Machine-learning estimates, not calculations

surrogate HSE06 gives the 1NN complex of substitutional Cl on the O site with W occupying one Al site in α-Al2O3 in R-3c a binding energy (positive if they attract) (Cl_O(-1) + W_Al(-2) → Cl_O–W_Al(-3)) of 2.2 eV.
estimated HSE06 predicts that a single C interstitial with the Ru_Si substitutional defect as its nearest neighbour in diamond cubic Si has a binding energy for E_F pinned at mid-gap of 1.64 eV.
surrogate HSE06 gives the Be interstitial paired with La on the Zr sublattice at nearest-neighbour distance in monoclinic ZrO2 in P21/c a binding energy of the pair in charge state +2 of 0.26 eV.
ML-predicted HSE06 gives a nearest-neighbor pair of a Ti_In substitution and rhenium in place of one indium atom in ZB InP an energy released by the reaction Re_In(+2) + Ti_In(+1) → Re_In–Ti_In(+3) of -0.54 eV.
ML-estimated HSE06 predicts that the Ca_In-Zn_In complex in bixbyite In2O3 has a binding energy (positive if they attract) (Ca_In(-1) + Zn_In(-1) → Ca_In–Zn_In(-2)) of -0.33 eV.
ML-r2SCAN gives Ti interstitial [+3] in SiC (4H) a migration barrier of 2.4 eV.
estimated HSE06 gives Cd substituting for Si paired with Sr at a Si site in β-Si3N4 (remark: shallow levels aren't counted) a +1/0 thermodynamic level (from VBM) of 0.45 eV.
ML-estimated r2SCAN gives Fe in interstitial configuration in the +3 charge state in HfO2 (monoclinic) an activation energy for migration of 3.05 eV.
ML-estimated HSE06 predicts that C at a site normally held by O and one O atom in an interstitial position on neighbouring sites in α-quartz SiO2 in P3221 (remark: shallow levels aren't counted) has a -2/-4 thermodynamic level below the CBM of 0.57 eV.
ML-estimated r2SCAN gives vacancy-mediated S_O (V_O partner) in charge state +2 in Sc2O3 in Ia-3 (bixbyite) a migration barrier of 1.93 eV.
surrogate r2SCAN gives As migration by the interstitial mechanism in LaAlO3 in R-3c (rhombohedral, charge +1) a long-range migration barrier of 1.32 eV.
ML-HSE06 gives a complex of N in place of one C atom and a Sb atom occupying a C site in cubic diamond (C) a binding energy of the pair in charge state 0 of 2.82 eV.
ML-predicted HSE06 predicts that As substituting for O as a nearest neighbour of the Si_Hf substitutional defect in HfZrO4 in Pc (an ordered alloy) has a binding energy (positive if they attract) (As_O(+7) + Si_Hf(0) → As_O–Si_Hf(+7)) of 2.92 eV.
surrogate r2SCAN predicts that Ta interstitial carrying total charge +5 in Cu2O in Pn-3m (cuprite) has a migration barrier of 1.14 eV.
estimated HSE06 predicts that Ta on Ga's site next to interstitial N in wurtzite GaN in P63mc (remark: shallow levels aren't counted) has a E(+3/+2) − E_VBM of 0.19 eV.
estimated HSE06 predicts that Ba on the W sublattice immediately neighbouring a single C atom replacing W in 2H-WSe2 (remark: shallow levels aren't counted) has a transition level above valence band (+1/0) of 0.07 eV.